Q: What does ML-r2SCAN give for a TiRe contact on InGaP2(110)?
A: The energy per unit interface area is 0.09 J/m².

Q: What does ML-r2SCAN give for a Fe3Si contact on Si(110), with interfacial As?
A: The energy per unit interface area is 1.81 J/m².

Q: What does ML-r2SCAN give for Ru2Si on Ga2AsP(110)?
A: The energy per unit interface area is 0.81 J/m².

Task: estimate the ML-r2SCAN result for a Ti5Si3 contact on β-Ga2O3(100).
Answer: energy per unit interface area -1.64 J/m²

Q: What does ML-r2SCAN give for a VRh contact on AlGaSb2(001)?
A: The energy per unit interface area is 0.19 J/m².

Q: What does ML-r2SCAN give for a HfC contact on In2AsP(001)?
A: The energy per unit interface area is 0.69 J/m².

Q: What does ML-r2SCAN give for YRh2 on F-terminated diamond(001)?
A: The energy per unit interface area is -2.31 J/m².

Q: What does ML-r2SCAN give for a V2C contact on N-terminated diamond(100)?
A: The energy per unit interface area is 3.02 J/m².